Li3B4O6N (space group R3)
functional: ML-HSE06
estimated band-gap energy: 8.36 eV

ZrTaRuSn (space group Pmn21)
functional: ML-HSE06
estimated band-gap energy: 0.00 eV

SrGe2BiSe4 (space group C2/m)
functional: ML-HSE06
estimated band-gap energy: 0.00 eV

Ca4TiN4 (space group P-1)
functional: ML-HSE06
estimated band-gap energy: 2.49 eV

Bi2FeScO6 (space group Pc)
functional: ML-HSE06
estimated band-gap energy: 3.50 eV

SrNiYReO6 (space group P-62m)
functional: ML-HSE06
estimated band-gap energy: 1.21 eV

AgMgZnAlO4 (space group Pc)
functional: ML-HSE06
estimated band-gap energy: 2.68 eV

Ca2RhO4 (space group I4/mmm)
functional: ML-HSE06
estimated band-gap energy: 0.00 eV

BaMnAlCuTe4 (space group I-4)
functional: ML-DD-r2SCANH with spin-orbit coupling
estimated band-gap energy: 1.79 eV

Cu2LaNpTe4 (space group P2/m)
functional: ML-HSE06
estimated band-gap energy: 1.08 eV

UNTh (space group P4/nmm)
functional: ML-HSE06
estimated band-gap energy: 0.00 eV

Cs2TaPt2Se4 (space group Cmcm)
functional: ML-HSE06
estimated band-gap energy: 0.00 eV

Li2Ti2CoIrB2 (space group I-42d)
functional: ML-HSE06
estimated band-gap energy: 1.00 eV

C12H36GaI3O6S6 (space group R-3)
functional: ML-HSE06
estimated band-gap energy: 4.12 eV

BOF2 (space group P2)
functional: ML-HSE06
estimated band-gap energy: 6.73 eV

Cs6K4Cd5Hg3As10Pd2 (space group P-1)
functional: ML-HSE06
estimated band-gap energy: 0.88 eV

Rb2CdF2Cl2 (space group Ama2)
functional: ML-HSE06
estimated band-gap energy: 5.54 eV

BiSnSbO6 (space group P-31c)
functional: ML-G0W0 with spin-orbit coupling
estimated band-gap energy: 3.62 eV

Sc4MnSn2TeS8 (space group Cmcm)
functional: ML-HSE06
estimated band-gap energy: 1.28 eV

FrCu2Cl3 (space group Cmcm)
functional: ML-HSE06
estimated band-gap energy: 3.41 eV

HfTaN3 (space group Pnma)
functional: ML-HSE06
estimated band-gap energy: 0.49 eV

K3FeCr2O6 (space group C2/m)
functional: ML-HSE06
estimated band-gap energy: 3.37 eV

Mn12Si3Te2Se4 (space group C2)
functional: ML-HSE06
estimated band-gap energy: 1.25 eV

CaGa2O4 (space group Pbcn)
functional: ML-DD-r2SCANH
estimated band-gap energy: 6.22 eV